ML estimates for real and hypothetical materials (not first-principles results):

According to ML-r2SCAN+rVV10, bilayer CaB2N2H10 (remark: this method failed a lab check) has an ideal work of separation of 0.277 J/m2.